{"compound": "In₂S₃SeSn", "space_group": "No. 62", "method": "ML-r2SCAN+rVV10", "remark": "without LO-TO splitting", "highest zone-center phonon frequency [cm-1]": 318}
{"compound": "Ba₅KNb₈O₂₆Tl", "space_group": "No. 146", "method": "ML-r2SCAN", "remark": "without LO-TO splitting", "highest zone-center phonon frequency [cm-1]": 896}
{"compound": "C8H6N2", "space_group": "P212121", "method": "ML-r2SCAN+rVV10", "remark": "without LO-TO splitting", "highest zone-center phonon frequency [cm-1]": 3372}
{"compound": "BiO₆SeSn₂Zr₂", "space_group": "No. 146", "method": "ML-r2SCAN", "remark": "without LO-TO splitting", "highest zone-center phonon frequency [cm-1]": 642}
{"compound": "As₂O₈SrZr", "space_group": "No. 164", "method": "ML-r2SCAN", "remark": "without LO-TO splitting", "highest zone-center phonon frequency [cm-1]": 987}
{"compound": "Cr₇MnNd₈O₂₄", "space_group": "No. 2", "method": "ML-r2SCAN+U", "remark": "without LO-TO splitting", "highest zone-center phonon frequency [cm-1]": 698}
{"compound": "AgInB4Te8", "space_group": "C2", "method": "ML-r2SCAN+rVV10", "remark": "without LO-TO splitting", "highest zone-center phonon frequency [cm-1]": 645}
{"compound": "F₅La₃O₂", "space_group": "No. 62", "method": "ML-r2SCAN", "remark": "without LO-TO splitting", "highest zone-center phonon frequency [cm-1]": 520}
{"compound": "Th3NpZn2Se2O16", "space_group": "P21/m", "method": "ML-r2SCAN", "remark": "without LO-TO splitting", "highest zone-center phonon frequency [cm-1]": 807}
{"compound": "Dy₃GaO₆", "space_group": "No. 36", "method": "ML-r2SCAN", "remark": "without LO-TO splitting", "highest zone-center phonon frequency [cm-1]": 673}
{"compound": "GeNaO₅V", "space_group": "No. 14", "method": "ML-HSE06", "remark": "without LO-TO splitting", "highest zone-center phonon frequency [cm-1]": 1016}
{"compound": "OSW", "space_group": "No. 4", "method": "ML-r2SCAN+rVV10", "remark": "without LO-TO splitting", "highest zone-center phonon frequency [cm-1]": 678}
{"compound": "B₄HLi₂N₅", "space_group": "No. 11", "method": "ML-r2SCAN", "remark": "without LO-TO splitting", "highest zone-center phonon frequency [cm-1]": 2929}
{"compound": "La₂Mg₂Te₅", "space_group": "No. 62", "method": "ML-r2SCAN+rVV10", "remark": "without LO-TO splitting", "highest zone-center phonon frequency [cm-1]": 261}
{"compound": "Gd4Th2Pb4O13", "space_group": "R-3m", "method": "ML-r2SCAN", "remark": "without LO-TO splitting", "highest zone-center phonon frequency [cm-1]": 624}
{"compound": "Er₂Te₂V₂Y₅", "space_group": "No. 44", "method": "ML-r2SCAN", "remark": "without LO-TO splitting", "highest zone-center phonon frequency [cm-1]": 234}